Within ML-DFT-HSE06, tetragonal Th₂Sb₃Se (space group P4mm, no. 99) is found to have an estimated VBM–CBM gap of 0.00 eV.

Within ML-DFT-HSE06, cubic Rb₂Zn₂Be₃F₁₂ (space group P2₁3, no. 198) is found to have an estimated VBM–CBM gap of 8.18 eV.

Ge8H8HoTiO9 (space group P-1) was studied in ML-DFT-HSE06 (remark: 4f levels left out), where its estimated VBM–CBM gap equals 2.14 eV.

Within ML-DFT-HSE06, monoclinic IrBrF₂ (space group C2/m, no. 12) is found to have an estimated VBM–CBM gap of 3.09 eV.

Within ML-DFT-HSE06, orthorhombic Rb₂SnBr₃Cl (space group Immm, no. 71) is found to have an estimated VBM–CBM gap of 1.54 eV.

La3Nd6Al2GaSi15 (space group Pnma) was studied in ML-DFT-HSE06 (remark: 4f levels left out), where its estimated VBM–CBM gap equals 0.00 eV.

tetragonal Rb₂VOF₅ (space group I4mm, no. 107) was studied in ML-DFT-HSE06, where its estimated VBM–CBM gap equals 4.92 eV.

Within ML-DFT-HSE06, CsYU2O8 (space group R-3m) is found to have an estimated VBM–CBM gap of 3.58 eV.

Within ML-DFT-HSE06, tetragonal BaHg₂As₂ (space group I4₁/amd, no. 141) is found to have an estimated VBM–CBM gap of 1.28 eV.

Within ML-DFT-HSE06, tetragonal Ag₃AsS₄ (space group I4̄2m, no. 121) is found to have an estimated VBM–CBM gap of 1.44 eV.

Mg2ZnSe2Te (space group Cmc21) was studied in ML-DD-RSH-CAM with spin-orbit coupling, where its estimated VBM–CBM gap equals 3.57 eV.

monoclinic Rb₄NaTiWO₃F₉ (space group Pm, no. 6) was studied in ML-DFT-HSE06, where its estimated VBM–CBM gap equals 5.40 eV.

orthorhombic Ge₂SiO₆ (space group Pnnm, no. 58) was studied in ML-DFT-HSE06, where its estimated VBM–CBM gap equals 4.84 eV.

trigonal HoBVO₅ (space group P3₂21, no. 154) was studied in ML-DFT-HSE06 (remark: 4f levels left out), where its estimated VBM–CBM gap equals 2.82 eV.

Within ML-DFT-HSE06, Rb2Tl12Pt3I12Br22 (space group Cmm2) is found to have an estimated VBM–CBM gap of 1.62 eV.

Within ML-DFT-HSE06, tetragonal MgNbCo₂ (space group I4₁/amd, no. 141) is found to have an estimated VBM–CBM gap of 0.00 eV.

triclinic MgSc₂Zr₄O₁₂ (space group P1, no. 1) was studied in ML-DFT-HSE06, where its estimated VBM–CBM gap equals 5.82 eV.

Within ML-DFT-HSE06, NaHoS2 (space group R-3m) (remark: 4f levels left out) is found to have an estimated VBM–CBM gap of 3.22 eV.

Within ML-DFT-HSE06, Cs5Ho2MgHgBr15 (space group P21/c) (remark: 4f levels left out) is found to have an estimated VBM–CBM gap of 3.22 eV.

Within ML-DFT-HSE06, monoclinic ordered Rb₀.₅Li₀.₅NO₃ (space group P2₁, no. 4) is found to have an estimated VBM–CBM gap of 5.47 eV.

Within ML-DFT-HSE06, monoclinic AlGa₃B₂O₉ (space group P2₁/c, no. 14) is found to have an estimated VBM–CBM gap of 5.79 eV.

Within ML-DFT-HSE06, tetragonal Ba₂SnTe₄ (space group I4̄2m, no. 121) is found to have an estimated VBM–CBM gap of 1.36 eV.

hexagonal Sn(SeH)Cl (space group P6₃mc, no. 186) was studied in ML-G0W0 with spin-orbit coupling, where its estimated VBM–CBM gap equals 2.68 eV.

Within ML-DFT-HSE06, Zr2Rh5Sb (space group Pbam) is found to have an estimated VBM–CBM gap of 0.00 eV.

La4ZnGaN4 (space group P-43m) was studied in ML-DFT-HSE06, where its estimated VBM–CBM gap equals 0.00 eV.

MgPd3Ga2 (space group P63/mmc) was studied in ML-DFT-HSE06, where its estimated VBM–CBM gap equals 0.00 eV.

Within ML-DFT-HSE06, orthorhombic Ca₃NiGeO₇ (space group Pbcn, no. 60) is found to have an estimated VBM–CBM gap of 1.88 eV.

trigonal WYP₂S (space group P3̄m1, no. 164) was studied in ML-DFT-HSE06, where its estimated VBM–CBM gap equals 0.04 eV.

Within ML-HSE06+D3, rhombohedral B₅As₄N (space group R3m, no. 160) is found to have an estimated VBM–CBM gap of 1.48 eV.

Within ML-GW (G0W0@HSE06), monoclinic MgP₂ (space group P2₁/c, no. 14) is found to have an estimated VBM–CBM gap of 2.20 eV.

triclinic Li₂TaO₃ (space group P1̄, no. 2) was studied in ML-DFT-HSE06, where its estimated VBM–CBM gap equals 1.67 eV.

Within ML-DFT-HSE06, tetragonal ThGeO₄ (space group I4₁/a, no. 88) is found to have an estimated VBM–CBM gap of 6.14 eV.